Compound; Symmetry; Method; Remark; Magnetic moment [μB/atom]
Ba₂Sm₂ZnMn₂TiO₁₁; P1, No. 1; ML-r2SCANh; 4f moments left out; 0.371
TiV₇SiN₁₂; R3̄m, No. 166; ML-DFT (r2SCAN); -; 0.002
Rb₃V₄O₃F₁₉; Cc, No. 9; ML-r2SCAN+U; -; 0.001
Zr₉In₃N₂; P3̄m1, No. 164; ML-DFT (r2SCAN); -; 0.002
Ba₃Sc₄Si₃Ge₄; Cmmm, No. 65; ML-DFT (r2SCAN); -; 0.001
Nd₂Ge₂Se₃; P3̄m1, No. 164; ML-r2SCAN+rVV10; 4f moments left out; 0.000
LiTlSnS₂; C2/m, No. 12; ML-r2SCAN+rVV10; -; 0.000
Ti₁₅Al₃TcOs₁₅; P1̄, No. 2; ML-DFT (r2SCAN); -; 0.000
Ti₈Si₁₅OsO₄₈; P1, No. 1; ML-hybrid DFT (HSE06); -; 0.005
BaSr₄Zr₈Sn₃O₂₄; Pmmm, No. 47; ML-DFT (r2SCAN); -; 0.000
Zr₄MoC₂; I4/mmm, No. 139; ML-DFT (r2SCAN); -; 0.000
Ba3MgF2S3; P4/mmm; ML-DFT (r2SCAN); -; 0.000